Estimates for ideal, clean interfaces

| formula | functional | remark | interfacial work of separation [J/m^2] |
|---|---|---|---|
| tetragonal Ca<sub>4</sub>As<sub>2</sub>O(101) with a hexagonal ThIr<sub>5</sub>(10-10) overlayer | ML-r2SCAN+rVV10 | this method failed a lab check: work of separation | 2.2 |